Neural-network predictions for materials that may not exist (not calculations):

ML-r2SCAN run on tetragonal Ba2La3Al4As (space group P-4m2) finished: Im ε_inter at ħω = 5 eV = 5.80
ML-r2SCAN run on triclinic Ca2YInCu4Ge7 (space group P1) finished: Im ε_inter at ħω = 5 eV = 7.86
ML-r2SCAN run on orthorhombic Hf2V2GeC2 (space group Pnma) finished: Im ε_inter at ħω = 5 eV = 11.0
ML-r2SCAN run on orthorhombic NiPd2Sn2 (space group Ibam) finished: Im ε_inter at ħω = 5 eV = 7.58
ML-r2SCAN run on rhombohedral NiW3 (space group R-3m) finished: Im ε_inter at ħω = 5 eV = 18.4
ML-r2SCAN run on monoclinic ZrNbSi (space group P21/m) finished: Im ε_inter at ħω = 5 eV = 10.0
ML-r2SCAN run on tetragonal Cr3NiIr4 (space group I4/mmm) finished: Im ε_inter at ħω = 5 eV = 7.73
ML-r2SCAN run on orthorhombic LuSn2 (space group Cmcm) finished: Im ε_inter at ħω = 5 eV = 7.97
ML-r2SCAN run on monoclinic Ca3Ni4Ga2 (space group C2/m) finished: Im ε_inter at ħω = 5 eV = 3.88
ML-r2SCAN run on hexagonal YTiCo8B2 (space group P6/mmm) finished: Im ε_inter at ħω = 5 eV = 7.45
ML-r2SCAN run on orthorhombic Cu3GaGe (space group Pmmn) finished: Im ε_inter at ħω = 5 eV = 7.08
ML-r2SCAN run on tetragonal SrLiNi6 (space group P4/mmm) finished: Im ε_inter at ħω = 5 eV = 4.67
ML-r2SCAN run on tetragonal CoNi4Pd4 (space group I4/mmm) finished: Im ε_inter at ħω = 5 eV = 4.78
ML-r2SCAN run on cubic Ni8ZnSe8 (space group Fm-3m) finished: Im ε_inter at ħω = 5 eV = 4.70
ML-r2SCAN run on monoclinic Cu2Pd4ZnSi3 (space group Pm) finished: Im ε_inter at ħω = 5 eV = 7.62
ML-r2SCAN run on rhombohedral Ba8AsP4S3 (space group R-3m) finished: Im ε_inter at ħω = 5 eV = 5.55
ML-r2SCAN run on orthorhombic YRhAl (space group Imma) finished: Im ε_inter at ħω = 5 eV = 7.09
ML-r2SCAN run on tetragonal Mg2Ga4Si (space group I4/mmm) finished: Im ε_inter at ħω = 5 eV = 4.48
ML-r2SCAN run on orthorhombic Co2NbGa (space group Cmcm) finished: Im ε_inter at ħω = 5 eV = 10.4
ML-r2SCAN run on Hf3VPb4 (space group Pm) finished: Im ε_inter at ħω = 5 eV = 11.5
ML-r2SCAN run on PrSrGe3 (space group Cmcm) finished: Im ε_inter at ħω = 5 eV = 7.66
ML-r2SCAN run on Sc11Co2Ag9Pd7 (space group Pmn21) finished: Im ε_inter at ħω = 5 eV = 7.57
ML-r2SCAN run on Zr2Mg15Zn2 (space group R-3m) finished: Im ε_inter at ħω = 5 eV = 2.39
ML-r2SCAN run on tetragonal Sr2Sc4Al7Cd (space group P4/mmm) finished: Im ε_inter at ħω = 5 eV = 6.14
ML-r2SCAN run on tetragonal SrPd2Si2 (space group P4/nmm) finished: Im ε_inter at ħω = 5 eV = 6.09
ML-r2SCAN run on cubic Sc4Pt7Si6 (space group Im-3m) finished: Im ε_inter at ħω = 5 eV = 10.0
ML-r2SCAN run on Zn3Al8 (space group C2/m) finished: Im ε_inter at ħω = 5 eV = 1.48
ML-r2SCAN run on rhombohedral Sc6AgAu (space group R-3m) finished: Im ε_inter at ħω = 5 eV = 5.35
ML-r2SCAN run on hexagonal Pt5Au (space group P-62m) finished: Im ε_inter at ħω = 5 eV = 5.04
ML-r2SCAN+rVV10 run on orthorhombic ordered Al0.5In1.5Bi (space group Cmcm) finished: Im ε_inter at ħω = 5 eV = 3.03
ML-r2SCAN run on tetragonal Ti5BiSb (space group P4/mmm) finished: Im ε_inter at ħω = 5 eV = 9.2
ML-r2SCAN run on tetragonal La2Pd3CuAs4 (space group P-4m2) finished: Im ε_inter at ħω = 5 eV = 7.86